Surrogate-model predictions

Formula	Case	Functional	Neutral complex dissociation energy [eV]
alpha-GaN	F at a N site paired with a Li interstitial	surrogate HSE06	0.44